# Machine-learning estimates for known or invented materials (not first-principles results)

We ran ML-r2SCAN+rVV10 with HSE06 band edges on Fm-3m YSb(100) on I4/mmm Ba2ZnN2(001), fit 2 (remark: this method failed a lab check) and found that its electron barrier is 0.74 eV.
When a NdSe(100) [Fm-3m]/Cu₃VS₄(110) [P-43m] Schottky contact is calculated with ML-r2SCAN+rVV10 with HSE06 band edges (remark: this method failed a lab check; 4f levels left out), the electron barrier is 0.47 eV.
We ran ML-r2SCAN+rVV10 with HSE06 band edges on a NbRh₃(110) [Pm-3m]/Bi₄Si₃O₁₂(110) [I-43d] Schottky contact (remark: this method failed a lab check) and found that its electron barrier is 2.16 eV.
We ran ML-r2SCAN+rVV10 with HSE06 band edges on a TiB₂(10-11) [P6/mmm]/La₂O₃(110) [Ia-3] Schottky contact (remark: this method failed a lab check) and found that its electron barrier is 1.52 eV.